All values below are estimates from a machine-learned model of what the named method would give, not calculations or measurements. Some random noise has been added.

Entry for the 1NN complex of the Pt interstitial with an interstitial N atom in BeO: ML-estimated HSE06 complex binding energy (sum of the two neutral formation energies minus that of the neutral pair) = about 6.9 eV.
The short answer is that the ML-estimated HSE06 neutral-state binding energy for a complex of the H_O substitutional defect and La occupying one Sc site at nearest-neighbour separation in bixbyite Sc2O3 is -0.04 eV.
In the case of the C interstitial as a nearest neighbour of As occupying one Hf site in monoclinic HfO2, the association energy (energy released on pairing, with all species neutral) from ML-estimated HSE06 is 4.41 eV.
For a system consisting of an interstitial C atom adjacent to the P-on-Mg substitution in rock-salt MgO, the ML-estimated HSE06 complex binding energy (sum of the two neutral formation energies minus that of the neutral pair) is 5.36 eV.
Based on ML-estimated HSE06, the pair binding strength (energy by which the neutral pair lies below its separate neutral constituents) for the nearest-neighbour configuration of W substituting for Ti and a vacancy on the Ti sublattice in SrTiO3 is estimated at about 2.9 eV.
With ML-estimated HSE06, the defect-pair binding energy (all species neutral, positive for attraction) for H at a site normally held by C directly beside a substitutional W atom in diamond is 7.5 eV.
For reference, the ML-estimated HSE06 pair binding energy for an extra Zn atom between lattice sites and the Ge-on-Ga substitution in adjacent positions in the β-Ga2O3 lattice (remark: all defects neutral) is 0.0 eV.
Estimated binding energy (drop in energy from two distant neutral defects to one neutral pair) for an added Pt atom on top of the layer directly beside the Sc-on-Te substitution in monolayer MoTe2 (ML-estimated HSE06): 2.53 eV.
Checked the ML-estimated HSE06 neutral complex binding energy for one Ta atom in place of a host Si atom next to a vacancy left by a missing C atom in 4H-SiC and got 2.62 eV.
The ML-estimated HSE06 value of the binding energy (neutral pair relative to its separate neutral parts, positive if bound) for Na at an interstitial site captured by a vacancy on the As sublattice in GaAs (F-43m) is 1.77 eV.
Estimated pair binding energy (energy of the isolated neutral defects minus that of the neutral pair) for one Zn atom in place of a host Al atom and interstitial Sc in adjacent positions in the zinc-blende AlAs lattice (ML-estimated HSE06): about 2.88 eV.
ML-estimated HSE06 defect-pair binding energy for a defect pair in SnO2 (P42/mnm) with the Li interstitial next to the Ni interstitial (remark: all defects neutral): 0.5 eV.
The ML-estimated HSE06 prediction for the association energy (energy released on pairing, with all species neutral) of interstitial vanadium in the first coordination shell of a single N atom replacing Te in ZnTe is about 3.1 eV.
With ML-estimated HSE06, the pair stabilization energy (energy saved by combining two neutral defects into a neutral complex) for a pair of adjacent defects in SrTiO3 comprising the Ni_i defect and the Hf interstitial is 0.21 eV.
According to ML-estimated HSE06, the neutral binding energy (referenced to the two isolated neutral defects, positive if pairing is favoured) for a pair of adjacent defects in zinc-blende BAs comprising one Br atom in place of a host As atom and a single W interstitial equals about 1.60 eV.
The ML-estimated HSE06 data give the neutral-pair binding energy for an interstitial Nb atom and the H-on-Se substitution on neighbouring sites in bulk 2H-WSe2 as about 3.1 eV.
The ML-estimated HSE06 defect-defect binding energy for As at a site normally held by Be and an interstitial Li atom on neighbouring sites in BeO (P63mc) (remark: all defects neutral) is about 1.3 eV.
